Estimates, from a fitted model

At 300 K, ordered SnSe₀.₅Te₀.₅ (R3m) has an ML-estimated bulk modulus B of 40 GPa.
Rb4Al3Co6Ag3S14's ML-estimated bulk modulus is 36 GPa.
The accepted ML-estimated bulk modulus B of CuSi₂N is 200 GPa.
A: ZnErNO has an ML-estimated incompressibility of 173 GPa.
RbBe2In5Fe4S16 -> ML-estimated bulk modulus: 76 GPa
"Mg₃Sb₁.₉₈Te₀.₀₂","ML-estimated bulk modulus","33.4 GPa"
Update: MnPPd ML-estimated bulk modulus K is 171 GPa.
Table 1. Selected properties of BaZr₄Sb₆O₂₄. ML-estimated bulk modulus B: 96 gigapascals
Mo₂₄RbP₁₈ (room temperature) — ML-estimated bulk modulus: 297 GPa
Bear in mind that CuZn₄Tl₂Zr₂ has an ML-estimated bulk modulus of 96 GPa.
Note that the room-temperature ML-estimated bulk modulus B of Ni₀.₈Fe₀.₂S is 116 GPa.
Answer: the room-temperature ML-estimated bulk modulus B of FeIn₀.₀₁Sn₀.₉₉ is 71 GPa.
Using AlKSi₄O₁₀? Its ML-estimated bulk modulus is 72 GPa.
Keep in mind that the ML-estimated modulus of compression of ordered Si₀.₇₅Sn₀.₂₅Te is 25.0 GPa.